Machine-learning estimates, not calculations

{"formula": "tetragonal ZrO2", "sg": "#137", "case": "tin diffusing interstitially, 4+ charge state", "xc": "ML-r2SCAN", "migration barrier [eV]": 2.66}
{"formula": "rock-salt TaC", "sg": "#225", "case": "tantalum-vacancy-assisted migration of tantalum-site tin", "xc": "surrogate r2SCAN", "migration barrier [eV]": 4.74}